Estimated by a model fitted to DFT

{"compound": "Ibam V6Si5 (010)/Pm-3m AuZn (100)", "method": "ML-r2SCAN+rVV10", "ideal work of separation (W_sep) [J m-2]": 3.06}
{"compound": "P63/mmc Mo2GaC (0001)/Pm-3m Sc3InN (100)", "method": "ML-r2SCAN+rVV10", "ideal work of separation (W_sep) [J m-2]": 3.55}